Machine-learning estimates, not calculations

cubic CsPbCl₃ (100)/tetragonal Pb₂ZrTiO₆ (110) [perovskite (100)]
functional: ML-estimated r2SCAN+rVV10
work per unit area to separate the interface into two free surfaces: 1.11 J m-2

tetragonal Cr₅B₃ (001)/orthorhombic Sr₂Sn (001)
functional: ML-estimated r2SCAN+rVV10
remark: this method failed a lab check: work of separation
work per unit area to separate the interface into two free surfaces: 2.11 J m-2

cubic Co₂MnSi (110)/orthorhombic YSi (010)
functional: ML-estimated r2SCAN+rVV10
work per unit area to separate the interface into two free surfaces: 2.61 J m-2

MAX-phase Ti₂GaN (0001)/orthorhombic Ag₃Sn (100)
functional: ML-estimated r2SCAN+rVV10
work per unit area to separate the interface into two free surfaces: 3.66 J m-2